Every entry in this file is a machine-learned estimate of what the listed functional would return, not a calculated or measured result. Some random noise has been added.

The ML-estimated HSE06 pair binding energy for the 1NN complex of an interstitial Li atom with Co at an interstitial site in SiGe, ordered as zinc blende (the real alloy is random) (remark: all defects neutral) is 0.88 eV.
We report the ML-estimated HSE06 total association energy (energy released when the vacancy and all dopants come together, all species neutral) for the P3SeV complex in germanium as 6.1 eV.
Using ML-estimated r2SCAN, we find that the interfacial segregation energy for one Zr atom in an interstitial position at the interface between Ta2C and Si(001) (remark: an idealized interface) is about -2.6 eV.
The ML-estimated HSE06 functional places the interstitial detachment energy (cost of moving the added interstitial far from the cluster, all species neutral) for an extra Ta atom between lattice sites bound to a cluster of one Sn substituted next to a vacancy in Si (Fd-3m) at about 2.3 eV.
